Estimates from a network trained on simulations for known or invented materials

* monoclinic perovskite ScBiO$_{3}$, $\mathrm{Pb_{Bi}}$ center, growth conditions giving the lowest defect formation energy: ML-r²SCAN with HSE06 band edges (remark: further charges may be stable) formation energy with the Fermi level at midgap 0.15 eV